Task: estimate the ML-r2SCAN shifted to the HSE06 gap result for RbBeGeO$_3$(OH) [#4].
Answer: RI (long-wavelength limit) 1.62

Q: What does ML-r2SCAN+rVV10 shifted to the HSE06 gap give for Pd$_3$Sc$_2$S$_6$ [#217]?
A: The RI (long-wavelength limit) is 3.22.

Q: What does ML-r2SCAN shifted to the HSE06 gap give for Rb$_2$ZnH$_4$ [#62]?
A: The RI (long-wavelength limit) is 1.70.

Q: What does ML-r2SCAN+rVV10 shifted to the HSE06 gap give for Rb4LaCe3S8 [R-3m]?
A: The RI (long-wavelength limit) is 1.99.

Task: estimate the ML-r2SCAN shifted to the HSE06 gap result for K$_2$CaTiO$_4$ [#31].
Answer: RI (long-wavelength limit) 1.69

Q: What does ML-r2SCAN+rVV10 shifted to the HSE06 gap give for hexagonal K2MgCdCl6 [P6_3/mmc, No. 194]?
A: The RI (long-wavelength limit) is 1.68.

Task: estimate the ML-r2SCAN+rVV10 shifted to the HSE06 gap result for K$_2$MgCdBi$_2$ [#115].
Answer: RI (long-wavelength limit) 3.42

Q: What does ML-r2SCAN+rVV10 shifted to the HSE06 gap give for C$_2$Ba$_2$O$_4$ [#14]?
A: The RI (long-wavelength limit) is 1.75.

Q: What does ML-r2SCAN+U shifted to the HSE06 gap give for Ni2Ti3O8 [P63mc]?
A: The RI (long-wavelength limit) is 2.24.

Q: What does ML-r2SCAN shifted to the HSE06 gap give for Sr$_2$Y$_2$O$_5$ [#12]?
A: The RI (long-wavelength limit) is 1.86.

Task: estimate the ML-r2SCAN+U shifted to the HSE06 gap result for CuCd$_2$O$_3$ [#14].
Answer: RI (long-wavelength limit) 2.37

Q: What does ML-r2SCAN shifted to the HSE06 gap give for Fe$_2$HfSe$_5$ [#62]?
A: The RI (long-wavelength limit) is 3.48.

Task: estimate the ML-r2SCAN+U shifted to the HSE06 gap result for YMnW$_2$O$_8$ [#3].
Answer: RI (long-wavelength limit) 2.28

Task: estimate the ML-r2SCAN+rVV10 shifted to the HSE06 gap result for KInSiSe$_2$O [#12].
Answer: RI (long-wavelength limit) 2.35

Q: What does ML-r2SCAN+rVV10 shifted to the HSE06 gap give for C$_{13}$H$_{14}$FIN$_2$ [#2]?
A: The RI (long-wavelength limit) is 1.78.

Task: estimate the ML-r2SCAN shifted to the HSE06 gap result for Ni$_7$Y$_6$SF$_{30}$ [#148].
Answer: RI (long-wavelength limit) 1.60

Task: estimate the ML-r2SCAN shifted to the HSE06 gap result for CaIn$_2$TeO$_6$ [#146].
Answer: RI (long-wavelength limit) 2.11

Task: estimate the ML-r2SCAN shifted to the HSE06 gap result for BaNi$_2$Si$_2$O$_7$ [#62].
Answer: RI (long-wavelength limit) 1.75

Task: estimate the ML-r2SCAN shifted to the HSE06 gap result for MgHg$_2$O$_3$ [#9].
Answer: RI (long-wavelength limit) 2.31

Task: estimate the ML-r2SCAN+rVV10 shifted to the HSE06 gap result for Ba$_2$CeGaS$_5$ [#36].
Answer: RI (long-wavelength limit) 2.23

Task: estimate the ML-r2SCAN+U shifted to the HSE06 gap result for Li$_2$Ti$_3$Nb$_3$Ag$_4$O$_{12}$ [#2].
Answer: RI (long-wavelength limit) 2.80

Task: estimate the ML-r2SCAN+rVV10 shifted to the HSE06 gap result for PbCd2S3 [P-3m1].
Answer: RI (long-wavelength limit) 2.99

Q: What does ML-r2SCAN+rVV10 shifted to the HSE06 gap give for triclinic TiSnGe2H24N8O8 [P-1, No. 2]?
A: The RI (long-wavelength limit) is 1.64.

Task: estimate the ML-r2SCAN+rVV10 shifted to the HSE06 gap result for Sr$_2$InSiP$_{19}$ [#62].
Answer: RI (long-wavelength limit) 3.00

Q: What does ML-r2SCAN shifted to the HSE06 gap+SOC give for Na$_2$PoO$_3$ [#67]?
A: The RI (long-wavelength limit) is 1.91.

Q: What does ML-r2SCAN+rVV10 shifted to the HSE06 gap give for RbAuPuS$_3$ [#63]?
A: The RI (long-wavelength limit) is 2.77.

Task: estimate the ML-r2SCAN shifted to the HSE06 gap result for Ca3Ce2PuN6 [C2/m].
Answer: RI (long-wavelength limit) 2.81

Q: What does ML-r2SCAN+rVV10 shifted to the HSE06 gap give for C$_{14}$H$_{12}$Cl$_2$N$_2$O$_2$Os [#15]?
A: The RI (long-wavelength limit) is 1.89.

Q: What does ML-r2SCAN+rVV10 shifted to the HSE06 gap give for ZrHCl$_3$ [#46]?
A: The RI (long-wavelength limit) is 1.90.

Task: estimate the ML-r2SCAN shifted to the HSE06 gap result for weberite-type Gd$_3$NbO$_7$ [#63].
Answer: RI (long-wavelength limit) 2.10

Q: What does ML-r2SCAN shifted to the HSE06 gap give for RbCd(CO3)F [P-6m2]?
A: The RI (long-wavelength limit) is 1.60.

Task: estimate the ML-r2SCAN shifted to the HSE06 gap result for KNaGa$_2$H$_8$ [#166].
Answer: RI (long-wavelength limit) 1.65